Learned estimates of DFT results:

When Ni4Pt15Cu [P4/mmm] is calculated with ML-DFT-r2SCAN, the reflectance R(λ_dip) is 66.4 %.

When the strontium gallium oxide SrGa2O4 [P-1, #2] (at a temperature of 300 K) is calculated with ML-DFT-r2SCAN, the median v_g of heat-carrying phonons is 2.55 km s⁻¹.

We ran ML-DFT-HSE06 on Mg3CuHg8H24O24 [P21/c, #14] and found that its double refraction is 0.067.

We ran ML-DFT-r2SCAN on CeNi2Cu2Al [Cmmm] and found that its reflectivity (550 nm) is 58.5 %.

When the yttrium gallium telluride YGa3Te4 [P63mc, #186] is calculated with ML-r2SCAN+rVV10, the second-order elastic constant C13 is 12 GPa.

We ran ML-r2SCAN+U on the calcium indium oxide CaIn2O4 [P21/c, #14] (at a temperature of 300 K) and found that its phononic thermal diffusivity is 1.10 mm²/s.

We ran ML-DFT-r2SCAN on the Ca-La-Zn compound CaLa3Zn2 [P4/mmm, #123] and found that its bulk modulus divided by modulus of rigidity is 1.69.

When ZrTa5Pd12C16O3 [C2/m, #12] is calculated with ML-DFT-r2SCAN, the N(E_F) is 0.227 per eV per atom.